Surrogate-model predictions

m-HfO$_2$, O$_{\mathrm{i}}$–Cr$_{\mathrm{i}}$ pair; surrogate hybrid DFT (HSE06) (remark: shallow levels aren't counted); (+/0) donor level above the valence band: 2.56 eV
2H-AlN, Hf$_{\mathrm{Al}}$–Br$_{\mathrm{N}}$ pair; ML-hybrid DFT (HSE06) (remark: shallow levels aren't counted); (+/0) donor level above the valence band: 4.65 eV